Estimates for ideal, clean interfaces

Ge(111) deposited on BaZnOS(011) by ML-predicted r²SCAN+rVV10 → separation work 0.99 J/m²
Ge(100) deposited on Si(111) by ML-predicted r²SCAN+rVV10 → separation work 2.22 J/m²
Ir₃Si₄(100) deposited on IrGe(001) by ML-predicted r²SCAN+rVV10 → separation work 4.04 J/m²
Pd₂B(010) deposited on cubic GaN(110) by ML-predicted r²SCAN+rVV10 (remark: this method failed a lab check: work of separation) → separation work 2.53 J/m²
Pd(111) deposited on ZnSe(111)A by ML-predicted r²SCAN+rVV10 (remark: this method failed a lab check: work of separation) → separation work 1.4 J/m²
monazite-type LaPO₄(001)/Rh(111) interface by ML-predicted r²SCAN+rVV10 (remark: this method failed a lab check: a work of adhesion's change between two substrates) → ideal work of separation (W_sep) 0.94 J/m²
ZnSe(110) deposited on LiAlSi(100) by ML-predicted r²SCAN+rVV10 → separation work 1.07 J/m²
Fd-3m TiW(110) [bcc (110)] on P42/mnm MgSb2O6(100) by ML-predicted r²SCAN+rVV10 (remark: this method failed a lab check: work of separation) → separation work 4.55 J/m²
Ti₃AlC(100) deposited on LaMg₂(100) by ML-predicted r²SCAN+rVV10 → separation work 1.99 J/m²
YIr₂(100) deposited on Pd₂Si(10-10) by ML-predicted r²SCAN+rVV10 → separation work 3.47 J/m²
TaSi₂(10-10) deposited on AuSn₄(010) by ML-predicted r²SCAN+rVV10 → separation work 2.04 J/m²
TcP₃(100) deposited on ferroelectric orthorhombic HfO₂(100) by ML-predicted r²SCAN+rVV10 → separation work 0.81 J/m²
CoPt(100) deposited on V₂C(111) by ML-predicted r²SCAN+rVV10 → separation work 4.84 J/m²
Fe(110) deposited on GaPO₄(0001) by ML-predicted r²SCAN+rVV10 (remark: this method failed a lab check: work of separation) → separation work 1.93 J/m²
TaB₂(0001) deposited on ZnTe(110) by ML-predicted r²SCAN+rVV10 (remark: this method failed a lab check: work of separation) → separation work 2.1 J/m²
Pm-3m MgAg(110) on I4/mmm TiAl3(112) by ML-predicted r²SCAN+rVV10 → separation work 2.08 J/m²